* CsIO3 in R3m: ML-r2SCAN meta-GGA high-frequency dielectric constant ε_∞ 3.22
* junction between β-Al₀.₂₅Ga₁.₇₅O₃ and β-Ga₂O₃ (substrate: β-Al₀.₇₅Ga₁.₂₅O₃(001)): an ML model of a dielectric-dependent hybrid with spin–orbit coupling (remark: this method failed a lab check) conduction-band offset (β-Ga₂O₃ minus β-Al₀.₂₅Ga₁.₇₅O₃) -0.20 eV